A fitted model's guesses (not calculations):

[ML-r²SCAN on a learned potential's paths] RuLa3NaO6 (space group R-3c), Na(i) migration, ion charge: 2, path: the easiest: diffusion barrier = 0.27 eV
[ML-r²SCAN on a learned potential's paths] SrBiO3 (space group P21/c), Sr migration by the vacancy mechanism, charge: 2, path: the easiest: diffusion barrier = 2.09 eV
[ML-HSE06 on a learned potential's paths] MoMgO4 (space group P2221), O vacancy diffusion, ion charge: -2, path: the easiest: diffusion barrier = 0.78 eV
[ML-r²SCAN+rVV10 on a learned potential's paths] InYBr6 (space group C2), In vacancy diffusion, ion charge: 1, path: the easiest: diffusion barrier = 1.14 eV
[ML-HSE06 on a learned potential's paths] CaAs2O6 (space group C2/m), O migration by the vacancy mechanism, charge: -2, path: the easiest: diffusion barrier = 1.04 eV
[ML-r²SCAN+rVV10 on a learned potential's paths] CuRb2As (space group Cmcm), Cu vacancy diffusion, ion charge: 1, path: the easiest: diffusion barrier = 1.15 eV
[ML-r²SCAN on a learned potential's paths] FeZrAs (space group Pnma), As(i) migration, path: the easiest: diffusion barrier = 1.12 eV
[ML-HSE06 on a learned potential's paths] Al2GeSnN4 (space group I-4), Al migration by the interstitial mechanism, charge: 2, path: the easiest: diffusion barrier = 1.72 eV
[ML-HSE06 on a learned potential's paths] YGaMoO6 (space group P21/c), Y migration by the interstitial mechanism, charge: 1, path: the easiest: diffusion barrier = 1.35 eV
[ML-r²SCAN on a learned potential's paths] Mo4Ga2O9 (space group P-3), Ga vacancy diffusion, ion charge: 2, path: the easiest: diffusion barrier = 1.41 eV
[ML-HSE06 on a learned potential's paths] ZnSi3P2 (space group I-4m2), Zn(i) migration, ion charge: 3, path: the easiest: diffusion barrier = 0.30 eV
[ML-HSE06 on a learned potential's paths] GaIn3N4 (space group P-43m), In vacancy diffusion, ion charge: 3, path: the easiest: diffusion barrier = 1.81 eV
[ML-HSE06 on a learned potential's paths] VLiP2Se6 (space group P1), Li(i) migration, ion charge: 1, path: the easiest: diffusion barrier = 0.44 eV
[ML-r²SCAN on a learned potential's paths] TaTiN3 (space group Pnma), N vacancy diffusion, path: the easiest: diffusion barrier = 1.24 eV
[ML-r²SCAN on a learned potential's paths] Ga3ZnGd (space group I4mm), Ga vacancy diffusion, path: the easiest: diffusion barrier = 0.37 eV
[ML-r²SCAN on a learned potential's paths] Ti7Ba2O16 (space group R-3), Ba vacancy diffusion, ion charge: 2, path: the easiest: diffusion barrier = 1.50 eV
[ML-HSE06 on a learned potential's paths] Ag3SbO4 (space group P-43n), Ag(i) migration, ion charge: 1, path: the easiest: diffusion barrier = 0.08 eV
[ML-HSE06 on a learned potential's paths] Ca5Ta4O15 (space group P-3c1), Ca migration by the vacancy mechanism, charge: 2, path: the easiest: diffusion barrier = 0.79 eV
[ML-r²SCAN on a learned potential's paths] AuAgCu (space group P21/m), Cu vacancy diffusion, path: the easiest: diffusion barrier = 0.72 eV
[ML-r²SCAN on a learned potential's paths] AlBeMgCuS4 (space group P21/c), Cu(i) migration, ion charge: 1, path: the easiest: diffusion barrier = 0.23 eV
[ML-r²SCAN+rVV10 on a learned potential's paths] Bi2Se3 (space group R-3m), Se(i) migration, path: the easiest: diffusion barrier = 0.66 eV
[ML-r²SCAN on a learned potential's paths] ScLaO3 (space group Pnma), La vacancy diffusion, ion charge: 3, path: the easiest: diffusion barrier = 3.49 eV
[ML-HSE06 on a learned potential's paths] BiBa3O (space group Pm-3m), Ba vacancy diffusion, ion charge: 2, path: the easiest: diffusion barrier = 0.65 eV
[ML-r²SCAN on a learned potential's paths] YMoZr2 (space group P63/mmc), Y(i) migration, path: the easiest: diffusion barrier = 0.38 eV